A (211)-oriented surface of tetragonal TlNiInI6 (P4/nbm, tetragonal) (from the bulk band edges) was studied in ML-r²SCAN+U+rVV10, where its E_vac − E_CBM equals 4.72 eV. The (30-1) surface of GdGa15O24 (C2) (from the bulk band edges) was studied in ML-HSE06, where its E_vac − E_CBM equals 3.98 eV. Within ML-r²SCAN, a (111)-oriented surface of orthorhombic Sr3YW2N5O7 (Fmm2, orthorhombic) (from the bulk band edges) is found to have an E_vac − E_CBM of 2.48 eV. Within ML-HSE06, the (001) surface of Ra2Ca2Hf3SnO12 (I-42m) (from the bulk band edges) is found to have an E_vac − E_CBM of 0.02 eV. Within ML-HSE06, the (11-20) surface of Y2SO2 (R3) (from the bulk band edges) is found to have an E_vac − E_CBM of 1.81 eV. Within ML-HSE06, a (02-21)-oriented surface of rhombohedral CoGe(BO3)2 (R-3, rhombohedral) (from the bulk band edges) is found to have an E_vac − E_CBM of 3.50 eV. Within ML-HSE06, a (001)-oriented surface of tetragonal ordered CuGa0.5Al0.5Te2 (I-42m, tetragonal) (from the bulk band edges) is found to have an E_vac − E_CBM of 3.80 eV. A (10-10)-oriented surface of hexagonal Sr6FeN5 (P6_3/mcm, hexagonal) (from the bulk band edges) was studied in ML-r²SCAN, where its E_vac − E_CBM equals 1.78 eV. The (010) surface of MgCdSe2 (Cm) (from the bulk band edges) was studied in ML-HSE06, where its E_vac − E_CBM equals 4.10 eV. A (10-10)-oriented surface of trigonal YPdSbO6 (P-31c, trigonal) (from the bulk band edges) was studied in ML-HSE06, where its E_vac − E_CBM equals 4.03 eV. A (10-10)-oriented surface of hexagonal NaRaSb (P-62m, hexagonal) (from the bulk band edges) was studied in ML-HSE06, where its E_vac − E_CBM equals 1.61 eV. Within ML-HSE06, a (110)-oriented surface of orthorhombic K2VO(P2O7) (P2_12_12_1, orthorhombic) (from the bulk band edges) is found to have an E_vac − E_CBM of 2.55 eV. Within ML-r²SCAN+rVV10, a (010)-oriented surface of monoclinic Ga2Se5 (Cc, monoclinic) (from the bulk band edges) is found to have an E_vac − E_CBM of 4.08 eV. A (100)-oriented surface of orthorhombic Mg3Ti2O7 (Cmc2_1, orthorhombic) (from the bulk band edges) was studied in ML-HSE06, where its E_vac − E_CBM equals 2.34 eV. Within ML-r²SCAN+rVV10, the (101) surface of SrAgTeF (P4/nmm) (from the bulk band edges) is found to have an E_vac − E_CBM of 2.42 eV. A (110)-oriented surface of orthorhombic Zn2InTaN4 (Pmn2_1, orthorhombic) (from the bulk band edges) was studied in ML-r²SCAN, where its E_vac − E_CBM equals 3.22 eV.